Estimated by a model fitted to DFT

A S–Cr defect pair (S_{As}–Cr_{i}) in CuAu-I ordered InGaAs2 (an ordered alloy) was studied in ML-hybrid DFT (HSE06), where its binding energy (positive means attraction) for S_{As}⁺ + Cr_{i}⁺ + 2 e⁻ ⇌ (S_{As}-Cr_{i})⁰ equals 0.04 eV.

A Cd–Si defect pair (CdY–SiY) in C-type yttrium(III) oxide was studied in estimated hybrid DFT (HSE06) (remark: shallow levels aren't counted), where its transition level ε(+/0) measured from the VBM equals 1.16 eV.